# Neural-network predictions for materials that may not exist

When CsLi2BSe3 (Pnma) is calculated with ML-r2SCAN meta-GGA, the predicted direct-gap volume deformation potential a_V is 0.6 eV. When hexagonal Ba3Si3O12Bi2 (#189) is calculated with ML-r2SCAN meta-GGA, the predicted direct-gap volume deformation potential a_V is -1.8 eV. When orthorhombic In2Y2Rb9As7 (#64) is calculated with ML-r2SCAN+rVV10, the predicted direct-gap volume deformation potential a_V is -2.5 eV. We ran ML-r2SCAN meta-GGA on orthorhombic InCu3O8S2Tl (#59) and found that its predicted direct-gap volume deformation potential a_V is -0.4 eV.